ML estimates for possibly hypothetical materials:

ML-r2SCAN with HSE06 band edges gives a Si monovacancy in SrSi4O9 [P-6c2, No. 188] (under the most favorable growth conditions for the defect) (remark: further charges may be stable) a formation energy (charge +2, Fermi level at VBM) of 3.43 eV.
ML-r2SCAN+rVV10 with HSE06 band edges predicts that a S monovacancy in AIS (AgInS2) [I-42d, No. 122] (under the most favorable growth conditions for the defect) (remark: further charges may be stable) has a formation energy (charge +2, Fermi level at VBM) of 0.78 eV.
ML-r2SCAN+rVV10 with HSE06 band edges gives interstitial Sn in MgSn4S5 [R3m] (in the growth that favours it most) (remark: further charges may be stable) a formation energy (charge +2, Fermi level at VBM) of 1.06 eV.
ML-r2SCAN+rVV10 with HSE06 band edges gives antisite Te on the Cd sublattice in MgCdTe2 [I-42d, No. 122] (under the most favorable growth conditions for the defect) (remark: further charges may be stable) a formation energy (charge +2, Fermi level at VBM) of 0.64 eV.
ML-r2SCAN with HSE06 band edges gives antisite Mo on the Mg sublattice in magnesium dimolybdate (MgMo2O7) [P21, No. 4] (under the most favorable growth conditions for the defect) (remark: further charges may be stable) a formation energy (charge +2, Fermi level at VBM) of -3.12 eV.
ML-r2SCAN with HSE06 band edges gives interstitial Ta in GeTaO4 [P21/m] (in the growth that favours it most) (remark: further charges may be stable) a formation energy (charge +2, Fermi level at VBM) of 1.31 eV.
ML-r2SCAN with HSE06 band edges gives antisite Te on the Ga sublattice in Ag2Ga2TeSe3 [C2, No. 5] (under the most favorable growth conditions for the defect) (remark: further charges may be stable) a formation energy (charge +2, Fermi level at VBM) of 1.57 eV.
ML-r2SCAN with HSE06 band edges gives Se vacancy in Ge4Se9 [Pca21] (in the growth that favours it most) (remark: further charges may be stable) a formation energy (charge +2, Fermi level at VBM) of 0.88 eV.
ML-r2SCAN with HSE06 band edges gives an In monovacancy in zinc indate (ZnIn2O4) [Pnma, No. 62] (under the most favorable growth conditions for the defect) (remark: further charges may be stable) a formation energy (charge +2, Fermi level at VBM) of 3.83 eV.
ML-r2SCAN+rVV10 with HSE06 band edges predicts that Al on the Cd site in cadmium telluride (CdTe) [F-43m, No. 216] (under the most favorable growth conditions for the defect) (remark: further charges may be stable) has a formation energy (charge +2, Fermi level at VBM) of -0.23 eV.
ML-r2SCAN with HSE06 band edges predicts that Fe on the Ga site in Ga3AlO6 [R-3, No. 148] (under the most favorable growth conditions for the defect) (remark: further charges may be stable) has a formation energy (charge +2, Fermi level at VBM) of -2.24 eV.
ML-r2SCAN+rVV10 with HSE06 band edges gives the S self-interstitial in copper aluminum sulfide (CuAlS2) [I-42d, No. 122] (under the most favorable growth conditions for the defect) (remark: further charges may be stable) a formation energy (charge +2, Fermi level at VBM) of 2.45 eV.